Neural-network predictions for materials that may not exist (not first-principles results).

Cu3Zn2Ga in P2/c / ML-r²SCAN / compression modulus 133 GPa
Fe15ZnAl4 in P4/mmm, (001) surface / ML-r²SCAN / surface energy γ 2.14 J/m²
CdO(11-20) in P6_3mc / ML-r²SCAN / ionization potential (IP) 5.80 eV
LaY2Si4 in Immm, (010) surface / an ML model of the study of adsorption in HSE06 (starting from r2SCAN's structures) / hydrogen adsorption energy calculated with the HSE06 hybrid functional -0.35 eV
V8As2PtAuC4 in P3 / ML-r²SCAN / electron-phonon resistivity at 300 K 82 μΩ-cm
K3Sr5Ge4Ta4O24 in R-3m / ML-r²SCAN / compression modulus 187 GPa
CsCeCl5 in C2/c / ML-r2SCAN+rVV10 / effective mass of electrons 48 mₑ
Fe2TiGa(2 1 2) in P4/mmm / ML-r²SCAN / vacuum work function 4.02 eV
Na2IrCuH6 in P-3m1 / ML-r²SCAN / compression modulus 31.3 GPa
Ra2SiO4 in P2_1/c, F(O) defect, in the growth that favours it most / ML-r2SCAN with HSE06 band edges (remark: further charges may be stable) / formation energy ΔEf with the Fermi level at the center of the bandgap 0.00 eV
amorphous SiO2/HfO2 with an oxide layer of 50% Pb and 50% Mg / ML-r²SCAN (remark: a learned potential made the glass; this method failed a lab check; the HfO2 is largely crystalline) / ΔVt -0.696 V
β-Al0.75Ga1.25O3/β-Al0.75In0.25GaO3 on β-In0.5Ga1.5O3(010) / an ML model of a dielectric-dependent hybrid with spin–orbit coupling (remark: this method failed a lab check) / CBO (β-Al0.75In0.25GaO3 − β-Al0.75Ga1.25O3) -0.17 eV
HgBeSe2 in Cm / ML-HSE06 / clamped-ion dielectric permittivity ε(∞) 7.42
Au3Cu/AlN(10-10) Schottky contact / ML-r²SCAN / areal energy density of the interface 1.92 J/m²
SrHfO3/KNbO3 interface, pseudomorphic on Sr0.5Ca0.5HfO3(001) / an ML model of a dielectric-dependent hybrid with spin–orbit coupling (remark: this method failed a lab check) / CBO (KNbO3 − SrHfO3) -3.01 eV
MgP2O6 in P2/c, interstitial Mg / ML-r2SCAN with HSE06 band edges (remark: further charges may be stable) / acceptor ionization energy (-/0) 6.38 eV
Ba4Sn2O9 in P321, neutral V(O) defect, O-rich / ML-r²SCAN / ΔEf 0.41 eV
KNb3O8 in Cmcm, Ni(Nb) defect, in the growth that favours it most / ML-r2SCAN with HSE06 band edges (remark: further charges may be stable) / formation energy ΔEf with the Fermi level at the center of the bandgap 2.93 eV
BaZnIn2Al in P-6m2 / ML-r²SCAN / predicted band gap Eg 0.00 eV
tetragonal HfH2(101) on top of orthorhombic Pd3Te2(110) / ML-r2SCAN+rVV10 (remark: this method failed a lab check) / work of separation 2.19 J/m²
Ni6O13 in P4/mmm / ML-HSE06 / predicted band gap Eg 0.20 eV
BaCo2Ge2 in I4/mmm / ML-LDA / modulus of rigidity 47.0 GPa
Ti3Ni2Pt in P4/mmm / ML-r²SCAN / modulus of rigidity 63 GPa
interface between Pt3Tl and a-HfO2 / ML-r²SCAN (remark: a learned potential made the glass; this method failed a lab check) / WF_eff 4.66 eV